amorphous GeSiTeSe (atomic ratio Ge:Si:Te:Se = 45:6:25:24); an ML model of a learned potential; mass density ρm: 4.81 g cm⁻³
Rh₂Sn/β-Ga₂O₃ (010); ML-r2SCAN with HSE06 band edges (remark: this method failed a lab check); ΦBn: 1.06 eV
two-layer Sb₂Se₂S; ML-r2SCAN+rVV10 (remark: this method failed a lab check); separation work: 0.297 J/m^2
NiAl (110)/MnP-structured IrSi (010); ML-r2SCAN+rVV10 (remark: this method failed a lab check); work of interfacial separation per unit area: 3.46 J/m^2
Lu₂S₃O₁₂ (Pbcn); ML-DFT-r2SCAN; electronic part of the relative permittivity (εel): 2.40
CaIr on amorphous ZrO2 with 4.5 O/nm² between them; ML-DFT-r2SCAN (remark: a learned potential made the glass); unrelaxed interfacial separation energy per unit area: 3.29 J/m^2
single-layer BiOBr in contact with VTe₂; ML-r2SCAN+rVV10; unrelaxed separation energy per unit area: 0.23 J/m^2
tetragonal WB (001)/tetragonal Sr₂ZnN₂ (110) interface; ML-r2SCAN+rVV10 (remark: this method failed a lab check); interface separation energy: 1.70 J/m^2
amorphous Si₃₀.₆Pb₄.₂O₆₅.₃; ML-r2SCAN+rVV10 (remark: a learned potential made the glass); material density: 2.94 g cm⁻³
CeYPaO₆ (Imm2); ML-DFT-r2SCAN; shear modulus of elasticity: 84 GPa
BaIrF₆ (R3̄), neutral F vacancy (VF), at the F-rich extreme; ML-DFT-r2SCAN; formation enthalpy: 3.94 eV
single-layer MoSe₂–a-Si₀.₆Lu₀.₄O₁.₈ interface; ML-r2SCAN with hybrid band edges (remark: a learned potential made the glass; this method failed a lab check); conduction-band offset ΔEc (Si₀.₆Lu₀.₄O₁.₈ minus MoSe₂): 2.31 eV
BiGaO3/KNbO3 on PbZr0.25Sn0.75O3(001); an ML model of a dielectric-dependent hybrid + SOC (remark: this method failed a lab check); valence band lineup (BiGaO₃ measured from KNbO₃): 0.49 eV
amorphous Si–Sr–O–N (24.7 at.% Si, 15.1 at.% Sr, 51.8 at.% O and 8.4 at.% N); ML-DFT-r2SCAN (remark: a learned potential made the glass); ΔE_form: -2.81 eV atom⁻¹
FePb₂Sb (P4/nmm); ML-r2SCAN+rVV10; estimated energy gap: 0.00 eV
CuPd₂F₆ (Pbca); ML-r2SCAN+rVV10; effective mass of a hole (m*h): 5.3 m_0
bilayer TiNBr; ML-r2SCAN+rVV10 (remark: this method failed a lab check); separation work: 0.245 J/m^2
Ir (111)/rock salt-structured KCl (110); ML-r2SCAN+rVV10 with HSE06 band edges; ΦBn: 3.27 eV
Ge₁₋ₓSnₓ (x = 0.03125)/Si₁₋ₓGeₓ (x = 0.03125), (001) orientation, at the in-plane lattice constant of Al₀.₄₃₇₅Ga₀.₅₆₂₅P; ML-HSE06 + SOC (remark: this method failed a lab check); valence band lineup (Ge₀.₉₆₈₇₅Sn₀.₀₃₁₂₅ measured from Si₀.₉₆₈₇₅Ge₀.₀₃₁₂₅): 1.10 eV
Sr₂Al₃GaB₂Rh₂ (Fm3̄m); ML-r2SCAN+rVV10; shear modulus of elasticity: 51 GPa
trigonal Sc₂C (0001)/cubic RbBr (100) interface; ML-r2SCAN+rVV10 (remark: this method failed a lab check); interface separation energy: 0.41 J/m^2
Ba₃Zn₆Ag₂Au (P3̄1c), (101̄2) surface plane; ML-DFT-PBEsol; surface energy: 0.69 J/m^2
SiC (P3m1), N on C's site; ML-r2SCAN with HSE06 band edges (remark: further charges may be stable); transition level ε(+1/0) measured from the VBM: 2.71 eV
NiAc₂GeS₂ (P3̄m1), (101̄1) surface plane; ML-r2SCAN+rVV10; surface energy: 0.88 J/m^2
C4H9N7 (P21/m), at 300 K; ML-DFT-r2SCAN; κ_lat without phonon-isotope scattering: 1.89 W/m·K
amorphous SiO2/HfO2 with an oxide layer of 75% P and 25% Nb; ML-DFT-r2SCAN (remark: a learned potential made the glass; this method failed a lab check; the HfO2 is largely crystalline); ΔVt: -0.473 V
AuBe/a-HfO₂ gate stack; ML-DFT-r2SCAN (remark: a learned potential made the glass); unrelaxed interfacial separation energy per unit area: 2.79 J/m^2
Ho2Se4O11 (C2/c); ML-DFT-r2SCAN (remark: 4f levels left out); estimated energy gap: 4.29 eV
Bi₄Te₅Se (C2); ML-r2SCAN and r2SCAN+rVV10; static εr: 79
MgIrGa₃ (P2₁/m), pair of Ir_Ga and Ga_Ir antisite defects, charge: 0; ML-DFT-r2SCAN; antisite pair formation energy (nearby sites): 1.42 eV
two-layer YOBr; ML-r2SCAN+rVV10 (remark: this method failed a lab check); separation work: 0.242 J/m^2
Ba₃Sr₂Cu (C2/m); ML-DFT-r2SCAN; estimated energy gap: 0.00 eV